Approximate values: calculated results with some random noise added.

The approximate HSE prediction for the binding energy (positive if they attract) (between neutral defects) of a defect pair of substitutional N and an interstitial F atom in diamond-cubic Ge (No. 227) is about 1.24 eV.
As for NdGa2(10-12) on an AlF3(11-20) substrate (remark: this method failed a lab check: a barrier's change between two metals on one substrate; 4f levels left out), the electron barrier with approximate r²SCAN+rVV10 with HSE06 band edges comes out at 2.44 eV.
Result for an InBr(010)/YOF(0001) heterostructure, approximate r²SCAN+rVV10 with HSE06 band edges level, valence offset (film less substrate): about 2.7 eV.
Next is Au with Ru in solid solution (750 K), where approximate r²SCAN puts the segregation energy at the deepest site at 0.29 eV.
Using approximate HSE, we find that the binding energy (positive if they attract) (between neutral defects) for a defect pair of an Al atom occupying a Zn lattice site and an interstitial H atom in sphalerite ZnTe is 1.99 eV.
